Machine-learning estimates:

1. Sr3Ga2Ge4O14 (space group C2), (100) surface, from the bulk band edges: ML-HSE06 IP 8.15 eV
2. K3PaO4 (space group Cmmm), potassium self-interstitial (K_i): ML-HSE06 (remark: further charges may be stable) (0/+) CTL above the VBM 4.19 eV
3. Sm0.6Hf0.4O1.24N0.31/4H-SiC interface: ML-r2SCAN with hybrid band edges (remark: a learned potential made the glass; this method failed a lab check; 4f levels left out) band offset CBM(Sm0.6Hf0.4O1.24N0.31) − CBM(4H-SiC) 0.08 eV
4. amorphous SiO2/HfO2 with an oxide layer of Ra: ML-r²SCAN (remark: a learned potential made the glass; this method failed a lab check; the HfO2 is largely crystalline) V_t shift -1.120 V
5. β-Ga2O3 (100) covered by Ti3AlC2: ML-r²SCAN γ_int -3.65 J m-2
6. Al2Si2O7 (space group C2/c), substitutional palladium on the oxygen site (PdO): ML-HSE06 (remark: further charges may be stable) (-/0) CTL above the VBM 4.82 eV
7. amorphous Hf84Al16 oxynitride with 83% N: ML-r2SCAN+rVV10 (remark: a learned potential made the glass) formation energy -2.03 eV/atom
8. non-crystalline SiSbTeSe (atomic ratio Si:Sb:Te:Se = 15:28:14:43): ML-r2SCAN+rVV10 (remark: a learned potential made the glass) dens. 4.65 g/cm^3
9. non-crystalline SiCN:H (12 at.% Si, 50 at.% C, 16 at.% N and 22 at.% H, 2.161 g/cm3): ML-r2SCAN+rVV10 (remark: a learned potential made the glass) formation energy -0.03 eV/atom
10. largely disordered HfMo–Al2O3 interface: ML-r²SCAN (remark: a learned potential made the glass) rigid work of separation 4.04 J m-2
11. TaMo2 (space group I4/mmm), (213) slab: ML-r²SCAN work function Φ 3.96 eV
12. barium magnesium tungstate (space group I4/m), substitutional fluorine on the oxygen site (FO), at the allowed chemical potentials that minimize its formation energy: ML-r2SCAN with HSE06 band edges (remark: further charges may be stable) formation energy with the Fermi level at midgap -0.59 eV
13. Si5Sb3 (space group P63/mcm), (11-20) slab: ML-r²SCAN work function Φ 4.53 eV
14. Ni impurity in Ta at T = 900 K: ML-r²SCAN grain-boundary segregation free energy ΔG_seg -1.30 eV
15. amorphous Ge4Se96: ML-r2SCAN+rVV10 (remark: a learned potential made the glass) Young's modulus 11.5 GPa
16. BL Th3HfTe6: ML-r2SCAN+rVV10 (remark: this method failed a lab check) interlayer separation energy 0.324 J m-2
17. Fe16IrAu7 (space group Pmm2): ML-r²SCAN formation energy 0.06 eV/atom
18. Zn3Au–ZrO2 interface: ML-r²SCAN (remark: a learned potential made the glass; this method failed a lab check) effective work function (EWF) 3.97 eV
19. amorphous Ta55Co35Sr10 oxide: ML-r2SCAN with HSE06's shift (remark: a learned potential made the glass; this method failed a lab check) predicted optical band gap E_g from the Tauc plot 4.40 eV
20. Sc2CuPd (space group R3m): ML-r²SCAN r2SCAN plasma frequency 4.20 eV
21. monolayer PtS2 on IrO2(110): ML-r2SCAN+rVV10 with HSE06 band edges (remark: this method failed a lab check) Schottky barrier Φ_n 1.45 eV
22. BaSrZn4 (space group Immm), (011) surface: ML-r²SCAN work function Φ 2.56 eV
23. non-crystalline Ba27.4Ta12.9O59.7: ML-r2SCAN+rVV10 (remark: a learned potential made the glass) dens. 6.19 g/cm^3
24. non-crystalline Ti22.5Mg16.3O61.2: ML-r²SCAN (remark: a learned potential made the glass) static k value 21.3